Machine-learning estimates, not calculations

Calculations on a single Cd atom replacing Zn paired with the K-on-In substitution at nearest-neighbour distance in InGaZnO4 (space group P2/m) (an ordered alloy) with ML-predicted HSE06 yield a binding energy of the -2 complex of -0.09 eV.
Calculations on Be on C's site next to Hf on C's site in cubic diamond (C) with surrogate HSE06 yield an equilibrium binding energy at the conduction band's bottom of -0.75 eV.
Calculations on Sr on Si's site next to a vacancy of Si in orthorhombic Si2N2O with ML-predicted HSE06 (remark: shallow levels aren't counted) yield a E_C − ε(-1/-2) of 3.5 eV.
With ML-HSE06, we obtain for a single Sn atom replacing Zr and one Ga atom in place of a host Zr atom on neighbouring sites in m-ZrO2 a Fermi-level-dependent binding energy at the conduction band's bottom of 0.04 eV.